compound, method, remark, electron barrier [eV]
amorphous Al0.7Si0.3N1.1 on monolayer MoS2, ML-r2SCAN with hybrid band edges, a learned potential made the glass; this method failed a lab check, 1.50
GaN covered by a-Ru₂Ge₂O₇, ML-r2SCAN with hybrid band edges, a learned potential made the glass; this method failed a lab check, 0.82